Estimated by a model fitted to DFT

Within estimated HSE06, a complex of Sn substituting for Ga and Cu substituting for Ga in β-Ga2O3 (space group C2/m) is found to have a pair binding energy (isolated defects minus complex) for Cu_Ga^{+} + Sn_Ga^{+} → (Cu_Ga–Sn_Ga)^{2+} of -0.21 eV.